Crystal & Method & Remark & eWF [eV] \\
\hline
Ni3Ru/amorphous HfO2, interfacial oxygen 2 nm⁻² & ML-r2SCAN & a learned potential made the glass; this method failed a lab check & 4.72 \\
Ir3Ag on amorphous HfO2 with 7 O/nm² between them & ML-r2SCAN & a learned potential made the glass; this method failed a lab check & 5.76 \\
crystalline MoNbC2/amorphous HfSiO4, interfacial oxygen 4.5 nm⁻² & ML-r2SCAN & a learned potential made the glass; this method failed a lab check & 4.43 \\
Mn3W/amorphous ZrO2, interfacial oxygen 7 nm⁻² & ML-r2SCAN & a learned potential made the glass; this method failed a lab check & 4.59 \\
Pt3Os/amorphous HfO2, interfacial oxygen 2 nm⁻² & ML-r2SCAN & a learned potential made the glass; this method failed a lab check & 5.27 \\
crystalline W3Mo/amorphous ZrO2, interfacial oxygen 7 nm⁻² & ML-r2SCAN & a learned potential made the glass; this method failed a lab check & 4.20 \\
ScNb/amorphous ZrO2 & ML-r2SCAN & a learned potential made the glass; this method failed a lab check & 3.62 \\
crystalline WZrC2/amorphous Al2O3 & ML-r2SCAN & a learned potential made the glass; this method failed a lab check & 3.86 \\
Au3Ba on amorphous Al2O3 with 2 O/nm² between them & ML-r2SCAN & a learned potential made the glass; this method failed a lab check & 3.97 \\
AgV/amorphous SiO2 & ML-r2SCAN & a learned potential made the glass; this method failed a lab check & 3.90 \\
crystalline W3Ti/amorphous ZrO2 & ML-r2SCAN & a learned potential made the glass; this method failed a lab check & 3.85 \\
Pt3Al/amorphous SiO2 & ML-r2SCAN & a learned potential made the glass; this method failed a lab check & 4.87 \\
crystalline ZrAlN2/amorphous ZrO2, interfacial oxygen 4.5 nm⁻² & ML-r2SCAN & a learned potential made the glass; this method failed a lab check & 3.71 \\
crystalline Ir3ZnC4/amorphous SiO2 & ML-r2SCAN & a learned potential made the glass; this method failed a lab check & 4.40 \\
Ca3Ag/amorphous HfO2 & ML-r2SCAN & a learned potential made the glass; this method failed a lab check & 3.25 \\
largely disordered La/amorphous ZrO2, interfacial oxygen 2 nm⁻² & ML-r2SCAN & a learned potential made the glass; this method failed a lab check & 3.49 \\